# Approximate values from a learned model for real and hypothetical materials (not calculations)

## ScZn/InAlAs2 (001) interface
ML-r²SCAN with HSE06 band edges results
remark: this method failed a lab check
n-type Schottky barrier: 0.30 eV